Au2InBi in R-3m was studied in ML-r2SCAN, where its formation enthalpy equals -0.08 eV per atom.

Within ML-r2SCAN with HSE06's shift, melt-quenched amorphous Zr0.41Hf0.38Ba0.21O1.369N0.28 (remark: a learned potential made the glass; this method failed a lab check) is found to have a predicted optical gap E_opt from Tauc extrapolation of 3.86 eV.

A vanadium substitutional on lithium in Li5TaO5 in #12 (Δμ at the growth limit of lowest defect ΔHf) was studied in ML-r2SCAN with HSE06 band edges (remark: further charges may be stable), where its defect formation enthalpy with the Fermi energy at midgap equals -0.57 eV.

A neutral magnesium vacancy in Ca4Mg10In3Ag3Pd10 in #8 (μ_Mg at the Mg-rich limit) was studied in ML-r2SCAN, where its E_f equals 1.49 eV.